| compound | space group | case | theory | remark | result |
|---|---|---|---|---|---|
| amorphous silicon scandium magnesium oxynitride (Si0.71Sc0.21Mg0.08O1.435N0.253) | - | - | an ML model of a learned potential | - | dens. 2.69 g/cc |
| hexagonal Ti3GeN2 | P63/mmc | (20-21) surface | ML-r²SCAN | - | specific surface energy 1.71 J m⁻² |
| triclinic Fe2Ti8O19 | P-1 | - | ML-r²SCAN+U | - | heat of formation -3.03 eV atom⁻¹ |
| rhombohedral CoAl2TiO6 | R3 | - | ML-r²SCAN+U | - | hole effective mass 11.1 m_0 |
| tetragonal SrNi2As2 | I4/mmm | neutral Ni vacancy, Ni-rich | ML-r²SCAN | - | defect formation energy 0.50 eV |
| tetragonal Hf3Te | I-4 | (110) surface | an ML model of the study of adsorption in HSE06+D4 (starting from r²SCAN+rVV10's structures) | - | ΔE_H* (HSE06+D4) -1.06 eV |
| largely disordered MoSr on a-SiO2 | - | - | ML-r²SCAN | a learned potential made the glass; this method failed a lab check | Φm,eff 2.88 eV |
| orthorhombic LaVO3 | - | (112) surface | ML-r²SCAN | - | E_vac − E_VBM 3.68 eV |
| cubic FeNi3(110) on rhombohedral NiS(11-20) | - | - | ML-r²SCAN+rVV10 | this method failed a lab check | separation work 3.09 J m⁻² |
| Al with C in solid solution (550 K) | - | - | ML-r²SCAN | - | ΔG_seg at grain boundaries -0.48 eV |
| tetragonal ScHS | I41md | - | ML-r²SCAN | - | bulk modulus B 103 GPa |
| monoclinic NaCu3MnTeO6 | C2 | - | ML-HSE06 | - | predicted bandgap 2.32 eV |
| hexagonal Cd5IrSO7 | P63/mmc | - | ML-HSE06 | - | predicted bandgap 0.69 eV |
| triclinic Al2Zn14InGaO20 | P1 | - | ML-HSE06 | - | predicted bandgap 2.91 eV |
| orthorhombic La3Pt2Zn2Ge4 | Immm | - | ML-r²SCAN | - | free-carrier plasma frequency 2.96 eV |
| orthorhombic CdZn4Te4Se | Imm2 | Te-site Sb, in the growth that favours it most | ML-r²SCAN+rVV10 with HSE06 band edges | further charges may be stable | E_form (EF at midgap) 0.44 eV |
| Cd3TePo2 | P3m1 | - | ML-r²SCAN+rVV10 | - | heat of formation -0.36 eV atom⁻¹ |
| orthorhombic PtB | Pnma | (101) surface | an ML model of the study of adsorption in HSE06 (starting from r²SCAN's structures) | - | H adsorption energy (HSE06) -0.63 eV |
| orthorhombic Cs3Mn7Sn3F24 | Pbcm | - | ML-r²SCAN+U+rVV10 | - | me* 1.20 m_0 |
| tetragonal SrZn2(BO3)2 | I-42m | - | ML-GW (G₀W₀@r²SCAN) | - | predicted bandgap 6.01 eV |
| NiAs2/ZnSe(001) metal-semiconductor junction | - | - | ML-r²SCAN | - | interface energy 1.15 J m⁻² |
| SrInSnWO6 | R3m | - | ML-r²SCAN+U | - | hole effective mass 3.5 m_0 |
| orthorhombic Cs3Lu3Bi5Mo3Se16 | Pmm2 | Lu diffusing interstitially, path: the easiest | ML-r²SCAN+rVV10 on a learned potential's paths | - | diffusion barrier 1.44 eV |
| K2TeNaClF4 | P-1 | - | ML-r²SCAN | - | bulk modulus B 22.2 GPa |
| hexagonal Ba3SrNb2O9 | P63/mmc | (10-11) surface, from the bulk band edges | ML-HSE06 | - | E_vac − E_VBM 4.58 eV |
| CrPt5Si | P4/mmm | - | ML-r²SCAN | - | heat of formation -0.52 eV atom⁻¹ |
| K2PtBr6 | Fm-3m | (110) surface, from the bulk band edges | ML-r²SCAN+rVV10 | - | E_vac − E_VBM 6.83 eV |
| BaTm2O4 | Cmcm | Mg on Tm's site | an ML model of the study of a defect (r²SCAN, against HSE06's band edges, with one trapped carrier's self-interaction removed) | further charges may be stable | defect formation enthalpy at mid-gap EF under the growth conditions most favourable to the defect 0.42 eV |
| interface of CdS1−xSex (x = 0.1875) with In0.1875Al0.0625Ga0.75As0.75Sb0.25, pseudomorphic on Si0.375Ge0.625(001) | - | - | ML-HSE06+SOC | this method failed a lab check | VBM of the first layer relative to the second layer -1.58 eV |
| monoclinic Ge10Mo2W3O25 | P21 | - | ML-HSE06 | - | predicted bandgap 2.36 eV |
| monoclinic RuPSe | P21/c | H interstitial defect | ML-DD-RSH-CAM | further charges may be stable | acceptor ionization energy (0/-) 0.72 eV |
| orthorhombic Li3TcO4 | Pmmn | (021) surface, from the bulk band edges | ML-HSE06 | - | E_vac − E_VBM 5.15 eV |